Estimates, from a fitted model

# ML-estimated average atomic volume [Å³]; ML-estimated Debye temperature [kelvin]; ML-estimated shear modulus [GPa]
SnMgK₂O₄: 14.88 410 39.8
Nb4V2Ag3BH2Se17: 21.3 200 19.0
W₃Sn: 16.46 350 124
CeFe₅PPd₃: 14.69 300 54
Ho₇Te₂Ag₂: 27.1 200 30.8
Na₅Zn₂SbMo₆O₂₄: 14.63 330 23.1
K₂RbB₆FO₁₀: 12.83 450 27.6
Zn₃Nd₂P₇S₉: 21.0 300 27.0